Estimated by a model fitted to DFT

formula	theory	remark	work of separation W$_{sep}$ [J m-2]
hexagonal PrBr$_3$(11-20)/hexagonal BeO(11-20) junction	estimated r²SCAN+rVV10	-	0.19
TiN(001)/orthorhombic perovskite-type LaGaO$_3$(010) stack	estimated r²SCAN+rVV10	this method failed a lab check: a work of adhesion's change between two substrates	2.96
Fm-3m Na2Se(110) on P-3m1 SrZn2P2(10-11)	estimated r²SCAN+rVV10	-	0.57
fcc Au(111)/tetragonal BaTe$_3$(001) junction	estimated r²SCAN+rVV10	this method failed a lab check: work of separation	0.92
Cu3Au-type PaIr$_3$(111)/trigonal BaMg$_2$Bi$_2$(0001) junction	estimated r²SCAN+rVV10	this method failed a lab check: work of separation	2.18
monoclinic Pt$_6$Si$_5$(001)/rhombohedral BaGeF$_6$(11-20) junction	estimated r²SCAN+rVV10	this method failed a lab check: work of separation	0.39
Fm-3m Pt(111) on F-43m TiCoSb(110)	estimated r²SCAN+rVV10	this method failed a lab check: work of separation	3.88
trigonal MgAl$_2$C$_2$(10-11)/tetragonal BaS$_3$(100) junction	estimated r²SCAN+rVV10	-	1.05
Pnma LaLuO3(001) on Fm-3m K2Te(110)	estimated r²SCAN+rVV10	-	0.77
hexagonal Ru(0001)/tetragonal Ni$_2$B(211) junction	estimated r²SCAN+rVV10	-	4.94
I4/mmm NbPd3(112) on Cmcm BaPdS2(110)	estimated r²SCAN+rVV10	this method failed a lab check: work of separation	1.54
cubic La(100)/bcc Mo(110) junction	estimated r²SCAN+rVV10	-	3.02
rhombohedral Bi$_3$Se$_4$(0001)/bcc W(110) junction	estimated r²SCAN+rVV10	-	2.21
Zn(0001)/fluorite-type BaF$_2$(111) stack	estimated r²SCAN+rVV10	this method failed a lab check: a work of adhesion's change between two substrates	0.36
cubic LaTe(100)/orthorhombic HfSi(001) junction	estimated r²SCAN+rVV10	-	1.32
fcc Pd(110)/FeB-type ZrGe(001) junction	estimated r²SCAN+rVV10	-	3.66
cubic LaTe(100)/cubic SrMg(110) junction	estimated r²SCAN+rVV10	-	0.79
P-3m1 Co2AlSi2(01-11) on P-3m1 Ni2In3(0001)	estimated r²SCAN+rVV10	-	1.87
Fm-3m InTe(100) on Fm-3m Th(100)	estimated r²SCAN+rVV10	-	2.12
I4/mmm HfH2(112) on P-31m CdAs2O6(10-12)	estimated r²SCAN+rVV10	this method failed a lab check: work of separation	2.76
orthorhombic Y$_4$C$_5$(010)/SiO$_2$(110) (I-42d) junction	estimated r²SCAN+rVV10	this method failed a lab check: work of separation	2.23
I4/m Nb5Se4(100) on Fm-3m NaCl(110)	estimated r²SCAN+rVV10	this method failed a lab check: work of separation	0.24
rhombohedral NiS(02-21)/hexagonal Zr$_5$Al$_3$C(10-10) junction	estimated r²SCAN+rVV10	-	3.25
P213 PtAl(100) on P-421c Pd4Se(100)	estimated r²SCAN+rVV10	-	3.33